According to ML-r2SCAN, the (001) MgCo₃ surface in Pmma has a work function of 3.74 eV.

According to ML-r2SCAN, glassy Al–Si–Mg–O (24.7 at.% Al, 8 at.% Si, 7.2 at.% Mg and 60.2 at.% O) (remark: a learned potential made the glass) has an estimated E_g (with band tails) of 4.12 eV.

At the ML-r2SCAN level, amorphous SiO₂/HfO₂ with a mixed-oxide dipole layer (75% Po, 25% Ti) (remark: a learned potential made the glass; this method failed a lab check; the HfO2 is largely crystalline) shows a Vth change of -0.826 V.

At the ML-G0W0 with spin-orbit coupling level, BeK₂SiS₄ in Fddd shows an estimated E_g of 5.50 eV.

According to ML-HSE06, Zn₂BaSi₂O₇ in Cmcm (remark: without LO-TO splitting) has a highest-frequency Γ mode without LO–TO splitting of 1056 cm-1.

According to ML-r2SCAN, MgAg on GaAs(001) has an interfacial energy σ of 0.50 J m-2.

At the ML-r2SCAN level, Pt3Si on AlP(001) shows an interfacial energy σ of 0.17 J m-2.

According to ML-r2SCAN, Y3Hf8Ti6N18 in C2 has an E_form of -1.89 eV/atom.

At the ML-r²SCAN+rVV10 level, amorphous Sr91Ge9 oxide (remark: a learned potential made the glass) shows a dens. of 4.48 g/cm³.

According to ML-r²SCAN+rVV10, a bilayer of BiRhTe₄ (remark: this method failed a lab check) has a work of adhesion (W_ad) of 0.496 J m-2.

According to ML-r²SCAN+rVV10 with HSE06 band edges, a Pm3̄m NdCd(110) contact on Fm3̄m calcium oxide (100), lattice match 2 (remark: this method failed a lab check; 4f levels left out) has a φ_Bn of 1.27 eV.

At the ML-r2SCAN level, Al₂ZnSe₂S₂ in Imma shows an E_form of -1.04 eV/atom.

At the ML-r²SCAN+U level, NiBi₂PbO₆ in R3 shows an electron effective mass m* of 1.37 m0.

At the ML-r2SCAN level, TiZr₂O₆ in P4₂/mnm shows a static dielectric constant of 76.

According to ML-r2SCAN, a neutral O-site vacancy in Sc₂CaSi₃O₁₀ in P2₁/m (O-rich) has a formation energy E_f of 5.83 eV.

At the ML-r2SCAN level, Si and V on each other's sites in V5CoSi2 in P-4m2 (charge: 0) shows an E_f (close antisite pair) of 1.37 eV.